Please note that all values here are machine-learned estimates of the indicated method's results, not actual calculations or measurements. Some random noise has been added.

[surrogate HSE06] The pair binding energy (neutral charge states, negative if unbound) for the 1NN complex of Br at a site normally held by S with an adsorbed Zn atom in monolayer WS2 is about 2.4 eV.
Question: For cuprite Cu2O with a single Li interstitial sitting right next to Mn at an interstitial site (remark: all defects neutral), what is the pairwise binding energy in surrogate HSE06? Answer: 1.76 eV.
According to surrogate r2SCAN, the segregation energy (final minus initial energy as the dopant leaves the semiconductor interior for the best interface site) for an interstitial Ag atom at the plane of contact between Au and Ge(111) (remark: an idealized interface) equals -1.4 eV.
Here the binding energy (drop in energy from two distant neutral defects to one neutral pair) for a complex of substitutional Cr on the Ge site and one Cu atom in an interstitial position at nearest-neighbour separation in SiGe is given by surrogate HSE06 as 2.1 eV.
Evaluating the work of adhesion (energy per area to part the interface into relaxed surfaces, leaving the impurity where the energy is lower) for Os(0001)/CrB-type VB(111) with an amount of S equivalent to 1/3 ML between film and substrate (remark: this method has passed no lab check, and failed one on pairs that react) with surrogate r2SCAN+rVV10 gives about 2.1 J/m2.
For Cu(111) on rock salt-type ZrC(001) with Cl at 0.58 monolayer coverage trapped beneath the film (remark: this method has passed no lab check, and failed one on pairs that react), surrogate r2SCAN+rVV10 gives the separation energy per unit area (after relaxation, impurity kept on the side that minimizes the energy) as about 1.23 J/m2.
In the case of an extra Fe atom between lattice sites at an interface site in the Cr3Si/Si(001) stack (remark: an idealized interface), the energy of segregation (dopant at the optimal interface site minus dopant in the semiconductor) from surrogate r2SCAN is about -3.0 eV.
The pair binding energy (energy of the isolated neutral defects minus that of the neutral pair) obtained with surrogate HSE06 for interstitial Pd and a substitutional O atom side by side in Ge (Fd-3m) is about 1.5 eV.
For reference, the surrogate r2SCAN+rVV10 relaxed work of separation (cost per unit area of detaching the film, with the impurity on the more favourable face) for the Cu(001)/C40-type TaSi2(0001) interface with C at 2.5 atoms per nm² (remark: this method has passed no lab check, and failed one on pairs that react) is 3.17 J/m2.
The value we adopt for the surrogate HSE06 binding energy of Hf on a host lattice site with the Co-on-Si substitution as its nearest neighbour in silicon (remark: all defects neutral) is 1.5 eV.
Surrogate r2SCAN puts the separation energy per unit area (after relaxation, impurity kept on the side that minimizes the energy) for the Au(001)/caesium chloride-type RuSi(110) junction incorporating a sheet density of 9.8e14 S atoms per cm² (remark: not checked against measurements) at 0.49 J/m².
Estimated pairing energy (isolated neutral defects minus neutral pair, positive if bound) for one Hf atom in an interstitial position immediately neighbouring Sr on the Si sublattice in Si (surrogate HSE06): 2.75 eV.
For the energy of segregation (dopant at the optimal interface site minus dopant in the semiconductor) for an extra Pt atom between lattice sites where VN (rock salt) meets Si(111) (remark: an idealized interface), the surrogate r2SCAN value is -0.5 eV.
The surrogate r2SCAN prediction for the relaxed adhesion energy (work per area to split the interface, minimized over which surface keeps the impurity) of the Rh(111)/Si-ended La2SiO5(010) (X1 oxyorthosilicate structure) interface after the addition of B at a coverage of 0.50 ML (remark: not checked against measurements) is about 1.4 J/m².
For the pairing energy (isolated neutral defects minus neutral pair, positive if bound) of bixbyite Y2O3 with one Bi atom in place of a host O atom sitting right next to Bi at a site normally held by O, surrogate HSE06 yields 1.4 eV.
Surrogate HSE06 predicts the pair stabilization energy (energy saved by combining two neutral defects into a neutral complex) for germanium with Re occupying one Ge site sitting right next to a single Zn interstitial to be 2.5 eV.
